Estimated by a model fitted to DFT

Formula	Symmetry	System	Theory	Remark	Result
corundum (Al2O3)	-	Fe_Al-O_i pair	ML-predicted HSE06	-	charge-neutral pair binding energy 0.47 eV
alpha-quartz SiO2	-	complex of a K interstitial and an O interstitial	ML-estimated HSE06	shallow levels aren't counted	location of ε(+1/0) above the valence band edge 2.78 eV
wurtzite GaN	-	Zn on Ga's site next to interstitial Cu	ML-predicted HSE06	-	binding energy (positive if they attract) (Zn_Ga(-1) + Cu_i(+2) → Zn_Ga–Cu_i(+1)) 1.49 eV
monoclinic HfO2	P21/c	Lu on Hf's site next to P on Hf's site	ML-HSE06	shallow levels aren't counted	position of the +2/+1 level above the VBM 0.26 eV
HfSiO4	I41/amd	nearest-neighbor pair of a tin atom occupying a silicon site and a lanthanum atom occupying a hafnium site	surrogate HSE06	-	Fermi-level-dependent binding energy at mid-gap -0.04 eV
crystalline InGaZnO4, with Ga and Zn ordered in rows	-	Sb substituting for Ga and a single Be atom replacing In on neighbouring sites	ML-predicted HSE06	-	pair binding energy at total charge +1 0.82 eV
4H-SiC	-	interstitial Ni with an interstitial Li atom as its nearest neighbour	ML-estimated HSE06	-	charge-conserving binding energy for Li_i(+1) + Ni_i(-1) → Li_i–Ni_i(0) 1.17 eV
CdTe	-	Cl_i with charge +3, zinc-blende	ML-predicted r2SCAN	-	migration barrier 0.89 eV
diamond cubic Si	-	complex of Pd at a Si site and Pt at a Si site	ML-estimated HSE06	-	binding energy (positive if they attract) (Pd_Si(0) + Pt_Si(+1) → Pd_Si–Pt_Si(+1)) 1.1 eV
SiGe	-	-1 state of the Bi interstitial, ordered zinc-blende	estimated r2SCAN	-	long-range migration barrier 1.31 eV
monoclinic ZrO2	P21/c	complex of Ge replacing a Zr atom and In in place of one Zr atom	ML-estimated HSE06	-	complex binding energy for total charge 0 0.47 eV
rock-salt MgO	-	Te_O-Co_i pair	estimated HSE06	-	binding energy of the +5 complex -1.17 eV
B4 ZnO	-	Na_Zn-F_i complex	ML-predicted HSE06	-	neutral complex dissociation energy 1.42 eV
β-Ga2O3	C2/m	substitutional arsenic on the oxygen sublattice paired with fluorine on the oxygen site	ML-estimated HSE06	-	pair binding energy at total charge +2 -0.09 eV
GeO2	P42/mnm	interstitial Ga atoms, q = +3, rutile	ML-estimated r2SCAN	-	kinetic barrier to long-range diffusion 0.22 eV
β-Si3N4	-	Se_N-H_i complex	ML-estimated HSE06	-	reaction energy gain for Se_N(+1) + H_i(-1) → Se_N–H_i(0) 1.31 eV
HfZrO4	Pc	Zn in place of one Hf atom beside substitutional Mg on the Hf sublattice, an ordered alloy	estimated HSE06	shallow levels aren't counted	charge transition level (-2/-4) below the conduction band minimum 3.75 eV
Ge	Fd-3m	Pd(Ge) diffusing via V(Ge) in the -2 charge state, diamond-cubic	estimated r2SCAN	-	migration barrier 1.03 eV
hexagonal La2O3	-	tellurium at an oxygen site beside aluminum in place of one lanthanum atom	surrogate HSE06	-	binding energy (positive if they attract) (Al_La(0) + Te_O(+8) → Al_La–Te_O(+8)) 1.92 eV
wurtzite AlN	-	S replacing a N atom next to an extra, interstitial O atom	ML-predicted HSE06	-	binding energy (positive if they attract) (S_N(+1) + O_i(-2) → S_N–O_i(-1)) 1.43 eV
CuAu-I ordered InGaAs2	P-4m2	fluorine replacing an arsenic atom paired with silicon in place of one arsenic atom, an ordered alloy	ML-predicted HSE06	-	neutral binding energy 1.06 eV
zircon (ZrSiO4)	-	substitutional Re on the Si site paired with substitutional Zn on the Si site at nearest-neighbour distance	ML-HSE06	shallow levels aren't counted	+3/+2 charge-state transition energy above the VBM 0.44 eV
diamond	-	Ga_C-Ge_C complex	ML-HSE06	-	pair binding energy (Ga_C(-1) + Ge_C(0) → Ga_C–Ge_C(-1)) -2.73 eV
α-SnO	-	extra, interstitial C atom beside S substituting for O	ML-HSE06	-	energy lowering upon pairing, S_O(0) + C_i(+2) → S_O–C_i(+2) 0.18 eV